| Formula | Space group | Functional | non-SOC r2SCAN band gap [eV] |
|---|---|---|---|
| monoclinic CeNbN3 | P21/m | ML-r2SCAN | 1.29 |